Machine-learning estimates, not calculations

Task: estimate the estimated HSE06 result for In on Al's site next to Zr on Al's site in α-Al2O3.
Answer: Fermi-level-dependent binding energy at the valence band's top -0.12 eV

Task: estimate the ML-HSE06 hybrid DFT result for C on Si's site next to vanadium (V, which isn't a vacancy) on Si's site in 3C-SiC (F-43m) (remark: shallow levels aren't counted).
Answer: trap level Et − Ev (0/-) 2.01 eV

Task: estimate the estimated HSE06 result for the Al_Hf-Ni_Hf pair in monoclinic HfO2 (remark: shallow levels aren't counted).
Answer: -3/-4 level below the conduction band minimum 0.39 eV